CaNi2O3 (space group Cc) by ML-DFT (r2SCAN) → effective e$_{33}$ along the optimum direction 1.2 C m⁻²
MgMn$_2$O$_4$ (space group I4$_1$/amd) by ML-r2SCAN+U → maximum ω$_{LO}$(Γ) 720 1/cm
AgPd2TlF8 (space group P-1) by ML-r2SCAN+rVV10 → C$_{66}$ 15 GPa
Gd$_3$GaO$_6$ (space group Cmc2$_1$) by ML-r2SCAN and HSE06 → effective e$_{33}$ along the optimum direction 0.2 C m⁻²